Approximate values from a learned model for known or invented materials (not calculations):

[ML-r²SCAN+rVV10] AgHg2AlTe4 (I-42m): directionally averaged lattice thermal conductivity κl at room temperature for a monoisotopic composition (Peierls–Boltzmann equation, r2SCAN) = 0.5 W/mK
[ML-DFT (r2SCAN)] Hg2Mo2O7 (P2/c), temperature: 300: directionally averaged lattice thermal conductivity κl at room temperature for a monoisotopic composition (Peierls–Boltzmann equation, r2SCAN) = 1.6 W/mK
[ML-DFT (r2SCAN)] Li2SrSiS4 (I-42m), at 300 K: isotope-pure lattice thermal conductivity (LTC) = 4 W/mK
[ML-DFT (r2SCAN)] Cu2ZnSiTeS3 (Cm), at 300 K: isotope-pure lattice thermal conductivity (LTC) = 6 W/mK
[ML-r²SCAN+rVV10] Ge3Te2S (P3m1), at 300 K: isotope-pure lattice thermal conductivity (LTC) = 1.9 W/mK
[ML-r²SCAN+U] Ca3Cr(BO3)3 (R-3), at 300 K: isotope-pure lattice thermal conductivity (LTC) = 3.2 W/mK
[ML-r²SCAN+rVV10] GeRuS (Pmn21), temperature: 300: directionally averaged lattice thermal conductivity κl at room temperature for a monoisotopic composition (Peierls–Boltzmann equation, r2SCAN) = 25 W/mK
[ML-r²SCAN+rVV10] Rb2HgTeS (P21/m), at 300 K: isotope-pure lattice thermal conductivity (LTC) = 0.5 W/mK
[ML-DFT (r2SCAN)] NpP2O7 (P21), at 300 K: isotope-pure lattice thermal conductivity (LTC) = 1.9 W/mK
[ML-DFT (r2SCAN)] Y3Fe2Si5B5O25 (P31): directionally averaged lattice thermal conductivity κl at room temperature for a monoisotopic composition (Peierls–Boltzmann equation, r2SCAN) = 4 W/mK
[ML-DFT (r2SCAN)] Ca3Al2As4 (C2/c), temperature: 300: directionally averaged lattice thermal conductivity κl at room temperature for a monoisotopic composition (Peierls–Boltzmann equation, r2SCAN) = 2.0 W/mK
[ML-DFT (r2SCAN)] LaScO4 (P21/c), temperature: 300: directionally averaged lattice thermal conductivity κl at room temperature for a monoisotopic composition (Peierls–Boltzmann equation, r2SCAN) = 4 W/mK